Approximate values: calculated results with some random noise added.

The table lists the approximate HSE06 transition level ε(3+/2+) measured down from the CBM for the (C_O–Lu_Hf) defect complex in monoclinic HfO2 (P21/c, No. 14) as about 3.3 eV.
The approximate HSE06 transition level ε(2+/1+) measured down from the CBM for Al on Ga's site next to interstitial O in InGaZnO4 (P2/m, an ordered alloy) is 2.78 eV.
The transition level ε(1+/1−) measured down from the CBM obtained with approximate HSE06 for La on Sr's site next to Mg on Ti's site in tetragonal SrTiO3 (I4/mcm) (remark: sensitive to the host's soft mode; the perfect host can distort, which the reference lacks; the host may rearrange around La_Sr–Mg_Ti(+1)) is 3.09 eV.
The approximate HSE06 functional places the donor ionization energy (1+/0) for the (La_Hf–Sr_Hf) defect complex in ordered Hf0.5Zr0.5O2 (Pc, No. 7, an ordered alloy) (remark: the host may rearrange around La_Hf–Sr_Hf(+1)) at 4.76 eV.
Note on the (C_S–N_S) defect complex in 2H-S2W (remark: C_S–N_S(-2) has its parts in two layers): transition level ε(1−/2−) measured down from the CBM with approximate HSE06 is 0.5 eV.
The transition level ε(1+/1−) measured down from the CBM that approximate HSE06 assigns to an Y_Ca center in CaF2 (Fm-3m, No. 225) (remark: the host may rearrange around Y_Ca(-1)) is 0.65 eV.
We consider Ca on Ga's site next to interstitial H in wurtzite GaN (P63mc), for which the approximate HSE06 donor ionization energy (1+/0) is about 2.89 eV.
Property: donor ionization energy (1+/0); system: the (Bi_Si–C_Si) defect complex in c-Si; approximate HSE06 value: 0.6 eV.
